Machine-learning estimates, not calculations

crystal  symmetry  system  theory  remark  result
zincblende GaAs  #216  complex of silver on the gallium site and silver on the gallium site (AgGa–AgGa)  surrogate DFT-HSE06  shallow levels aren't counted  trap level E_t − E_v (2-/3-) 0.91 eV
anatase (TiO₂)  -  complex of interstitial carbon and nitrogen on the oxygen site (Cᵢ–N_O)  ML-estimated DFT-HSE06  -  association energy ((N_O–Cᵢ) (q = -1) formed from N_O (q = -1) + Cᵢ (q = 0), energy released on pairing) 0.96 eV